Task: estimate the ML-HSE06+SOC result for the InₓAl₁₋ₓAs (x = 0.3125)–In₀.₃₇₅Al₀.₄₃₇₅Ga₀.₁₈₇₅Sb heterointerface on a (001) InP substrate (remark: this method failed a lab check).
Answer: valence band step from the second layer to the first layer -1.10 eV

Task: estimate the ML-DFT-r2SCAN result for Mg3MoN4 (space group C2).
Answer: shear modulus μ 85 GPa

Q: What does ML-DFT-r2SCAN give for Li6C3Cl2 (space group C2/m)?
A: The formation energy per atom is -0.77 eV per atom.

Task: estimate the ML-r2SCAN+U result for VCu₂P₃O₁₂ (space group Cm).
Answer: high-frequency dielectric constant 3.67

Task: estimate the ML-DFT-r2SCAN result for MgNb₂Ni₃Bi₃ (space group R3).
Answer: effective hole mass 1.53 mₑ

Task: estimate the ML-DFT-HSE06 result for Ba₂NiCrO₆ (010) (space group P2₁/c) (from the bulk band edges).
Answer: ionization energy 6.57 eV

Task: estimate the ML-DFT-r2SCAN result for an isolated Al solute atom in Sn (space group I4₁/amd).
Answer: dissolution energy from the elemental solute 0.38 eV

Q: What does ML-HSE06+SOC give for the Al₀.₇₅Ga₀.₂₅As₀.₆₂₅Sb₀.₃₇₅–In₀.₉₃₇₅Ga₀.₀₆₂₅As₀.₆₈₇₅P₀.₃₁₂₅ heterointerface on a (001) InP substrate (remark: this method failed a lab check)?
A: The valence band step from the second layer to the first layer is 0.06 eV.

Q: What does ML-r2SCAN with HSE06 band edges give for MgGa2 on Si(001), with segregated In (remark: this method failed a lab check)?
A: The electron barrier height is 0.42 eV.

Q: What does ML-r2SCAN with HSE06 band edges give for a Te vacancy in Cs₂Ag₁₂Te₇ (space group P3̄) (remark: further charges may be stable)?
A: The acceptor ionization energy (0/−1) is 0.72 eV.

Q: What does ML-DFT-r2SCAN give for GaN(0001̄) with a Ti₅Si₃ overlayer?
A: The energy per unit interface area is 0.45 J m-2.

Task: estimate the ML-DFT-HSE06 result for CeSe2I2 (space group C2/m).
Answer: estimated E_gap 1.43 eV

Q: What does ML-DFT-r2SCAN give for the (001) surface of Zr2Si (space group Pnma)?
A: The workfunction is 3.77 eV.

Q: What does ML-r2SCAN0 give for AcPuO₅ (space group Immm)?
A: The static εr is 12.4.

Q: What does ML-r2SCAN+rVV10 give for ScV₃Cl₂O₆ (space group Pmmn)?
A: The K0 is 67 GPa.

Q: What does an ML model of the study of a defect (r2SCAN, against HSE06's band edges) give for interstitial O in PbGe₂O₆ (space group C2/c) (remark: further charges may be stable)?
A: The defect formation energy for a midgap Fermi level, minimized over the allowed atomic chemical potentials is 2.45 eV.